According to ML-r²SCAN, amorphous SiO2/HfO2 with an oxide layer of 50% Ag and 50% Sc (remark: a learned potential made the glass; this method failed a lab check; the HfO2 is largely crystalline) has a ΔV_T of -0.74 V.

According to ML-r²SCAN, Lu2Mo4Ga3C3 (space group Cmcm, No. 63) has an ω_p of 2.4 eV.

At the ML-HSE06+SOC level, the junction between Al0.75Ga0.25As and Al0.25Ga0.75P, pseudomorphic on Si(001) (remark: this method failed a lab check) shows a valence band step from Al0.25Ga0.75P to Al0.75Ga0.25As of 0.4 eV.

At the ML-r²SCAN level, Ac2SbAs (space group R-3m) shows an estimated E_gap of 0.1 eV.

According to ML-HSE06, a Te-on-K antisite defect (Te_{K}) in KNaAg2Te2 (space group C2/m, No. 12) (remark: further charges may be stable) has an E(0/−) - E_VBM of 0.4 eV.

At the ML-r²SCAN level, PdTe4 (space group C2, No. 5) shows an incompressibility of 32 GPa.

At the ML-r2SCAN+rVV10 level, two-layer Sr2CuO2Br2 (remark: this method failed a lab check) shows a work of separation of 0.30 J m-2.

At the ML-r²SCAN level, CaLaPt2Zn4 (space group Amm2, No. 38) shows an incompressibility of 79 GPa.